Note: every value here is a machine-learned estimate of the named method's result; none was calculated or measured. Some random noise has been added.

The ML-predicted r2SCAN+rVV10 value of the relaxed separation work (lower of the values for leaving the impurity on the film or on the substrate) for the Au(111)/NbC(110) (rock salt structure) stack with F at 0.92 monolayer coverage between the layers (remark: this method has passed no lab check, and failed one on pairs that react) is 0.46 J/m².
ML-predicted r2SCAN predicts the relaxed separation energy per unit area for an overlayer of Pd(111) on PtCoO2(11-20) (delafossite structure) with Si at a dose of 4.3e14 cm^-2 at the buried interface (remark: not checked against measurements) to be 2.6 J/m2.
Q: What is the ML-predicted HSE06 cumulative binding energy for a vacant site bordered by four Ge in substitutional positions in Si (remark: all defects neutral)? A: 1.59 eV.
The short answer is that the ML-predicted HSE06 pair binding strength (energy by which the neutral pair lies below its separate neutral constituents) for SiGe containing Na substituting for Ge and Sr occupying one Si site as nearest neighbours is 3.0 eV.
At the ML-predicted r2SCAN level, the minimum segregation energy (interface minus semiconductor interior, at the most favourable site) for N on a host lattice site at the boundary between Si(001) and a film of amorphous ErLaO3 (remark: an idealized interface; a learned potential made the glass) is about -1.6 eV.
For the CuAu(101)/tugarinovite-type WO2(100) boundary decorated with a sheet density of 1.2e15 Cl atoms per cm² (remark: not checked against measurements), we find the ML-predicted r2SCAN interfacial work of separation to be about 1.4 J/m².
For the neutral binding energy (referenced to the two isolated neutral defects, positive if pairing is favoured) for a complex of the vanadium interstitial and substitutional Au on the Ga site at nearest-neighbour separation in zinc-blende GaSb, the ML-predicted HSE06 value is about 1.58 eV.
If you need the trap binding energy (last interstitial only, all species neutral, positive if trapped) for interstitial Zr held at the Be2V cluster in Ge, ML-predicted HSE06 gives about 2.8 eV.
Turning to the nearest-neighbour configuration of a single Bi atom replacing O and substitutional Se on the O site in BeO, the ML-predicted HSE06 binding energy (neutral pair relative to its separate neutral parts, positive if bound) amounts to about 0.7 eV.
We report the ML-predicted HSE06 interstitial binding energy (relative to the existing neutral cluster and a distant neutral interstitial, positive if bound) for one Ni atom in an interstitial position bound to a single Ge2V defect in Si (Fd-3m) as 3.6 eV.
As for the nearest-neighbour pair of La on the Si sublattice and a single Nb interstitial in SiGe, ordered as zinc blende (the real alloy is random), the complex binding energy (sum of the two neutral formation energies minus that of the neutral pair) with ML-predicted HSE06 comes out at about 2.5 eV.
Note that the ML-predicted r2SCAN minimum segregation energy (interface minus semiconductor interior, at the most favourable site) for Al at an interstitial site placed at the YGa-on-Si(111) interface (remark: an idealized interface) is -3.70 eV.
The ML-predicted HSE06 functional places the cumulative binding energy for a dopant-vacancy complex of composition Te3BeV in silicon (remark: all defects neutral) at about 10.10 eV.
